Surrogate-model predictions

Q: What does ML-predicted r2SCAN meta-GGA give for vacancy-mediated Ta diffusion on the C sublattice in 4H-silicon carbide (q = 0)?
A: The migration barrier is 4.37 eV.